Crystal & Functional & Mass density (ρ) [g/cc] \\
\hline
amorphous Se61Al31Y8 oxide & an ML model of a learned potential & 3.48 \\
amorphous Si17Te83 & an ML model of a learned potential & 5.03 \\
a-Y$_{0.62}$Si$_{0.22}$La$_{0.16}$O$_{1.61}$ & an ML model of a learned potential & 4.85 \\
a-YSiAlO$_{x}$N$_{y}$ (Y:Si:Al = 45:44:11, O:N = 90:10) & an ML model of a learned potential & 3.86 \\
amorphous Si59Sr34Sc4Ti3 oxynitride with 23% N & an ML model of a learned potential & 3.37 \\
a-Ga$_{0.1}$Ge$_{0.21}$As$_{0.18}$Te$_{0.36}$Se$_{0.15}$ & an ML model of a learned potential & 5.02 \\
a-TiSiSrO$_{x}$N$_{y}$ (Ti:Si:Sr = 50:44:6, O:N = 94:6) & an ML model of a learned potential & 3.27 \\
a-Ge$_{0.15}$Si$_{0.2}$Te$_{0.28}$Se$_{0.37}$ & an ML model of a learned potential & 4.00 \\